# A fitted model's guesses for possibly hypothetical materials

cubic RuAl(110)/hexagonal Mo₂GaC(0001) by ML-r2SCAN+rVV10 (remark: this method failed a lab check) → ideal work of separation (W_sep) 5.22 J m-2
Sr₃B₂As₄ [C2/c], As–B antisite pair, charge: 0 by ML-r2SCAN+rVV10 → defect formation energy E_form of a closely spaced antisite pair 2.69 eV
RaGePF [P4/nmm] by ML-HSE → estimated band-gap energy 0.06 eV
cubic Rh(100)/cubic La₂Hf₂O₇(110) by ML-r2SCAN+rVV10 (remark: this method failed a lab check) → ideal work of separation (W_sep) 1.09 J m-2
In3GaP4 [P-43m] by ML-HSEsol → estimated band-gap energy 1.58 eV
CuTl₂GaS₄ [I-4], silicon on the gallium site (Si_Ga), in the growth that favours it most by ML-r2SCAN with HSE06 band edges (remark: further charges may be stable) → formation energy with the Fermi level at midgap 0.25 eV
BeSiP₂ [Pmc2₁], phosphorus antisite on the silicon site (P_Si) by ML-HSE (remark: further charges may be stable) → (+/0) CTL above the VBM 1.45 eV
Al₇In₃SnAu₂₁ [R3m] by ML-r²SCAN → K_0 117 GPa